compound; space group; system; theory; remark; result
KMg3(CO3)4; R32; -; ML-r2SCAN; -; shear modulus of elasticity 40.6 GPa
Er6Zr3H22C20O22; Cm; (101) surface; ML-r²SCAN+rVV10; 4f levels left out; valence band maximum below the vacuum level 5.95 eV